Estimates, from a fitted model

Columns: ML-estimated formation enthalpy per atom [eV/atom]; ML-estimated polycrystalline shear modulus [GPa]
Li2H2C2O5 | -1.58 18
Sb8S9 | -0.28 16
RbCaN | -0.48 16
BRhO3 | -1.79 120
InBPt | -0.28 56
BiS0.45Se0.55I | -0.38 12
calcium diboride | -0.39 90
CdSiSe3 | -0.64 17
potassium metatitanate | -2.69 24
zinc hydride | 0.04 16
Ba2CdO3 | -2.40 36
Te0.9Se0.1 | -0.03 15
V2Br | -0.57 30
Li4SbH6I3O6 | -1.35 9
CuGa | -0.13 49
ErSeCl | -2.31 18
AlIr3 | -0.47 130
KSiNO | -1.96 47
LuSeCl | -2.25 19
LaO | -3.13 66
C2Si5 | -0.01 110
TmHgPtRh2 | -0.62 57
HfCe3 | -0.08 18
Ba2Ag3B3F16 | -2.93 14